Task: estimate the ML-r²SCAN with HSE06 band edges result for an In self-interstitial (Inᵢ) in In₄V₂O₁₁ in P-1 (optimal growth conditions for forming the defect) (remark: further charges may be stable).
Answer: formation energy with the Fermi level at midgap 0.29 eV

Q: What does ML-r²SCAN+U+rVV10 give for SnCuO2 in P1?
A: The enthalpy of formation is -1.20 eV/atom.